# Estimates from a network trained on simulations for materials that may not exist

Cs2S5 (dicesium pentasulfide) [Cmcm], T/K = 300; ML-r2SCAN+rVV10; heat-capacity-weighted anharmonic linewidth (% of frequency) 5.24
BaO9Si3Sr2 [P-1], T/K = 300; ML-r²SCAN; heat-capacity-weighted anharmonic linewidth (% of frequency) 2.51